Machine-learning estimates, not calculations

Calculations on a tetragonal CoSn$_2$(100)/hexagonal Tb(0001) stack with surrogate r²SCAN+rVV10 yield a work of separation of 3.1 J/m².
With surrogate r²SCAN+rVV10, we obtain for tungsten carbide-type MoC(10$\bar{1}$1) with a La(111) overlayer (remark: this method has passed no lab check, and failed one on pairs that react) a work of separation of 3 J/m².
With surrogate r²SCAN+rVV10, we obtain for a tetragonal NaMgAs(001)/cubic NbRuSb(100) stack a work of separation of 1.1 J/m².
With surrogate r²SCAN+rVV10, we obtain for a hcp Os(0001)/rhombohedral KYS$_2$(10$\bar{1}$4) stack (remark: this method failed a lab check: work of separation) a work of separation of 1.3 J/m².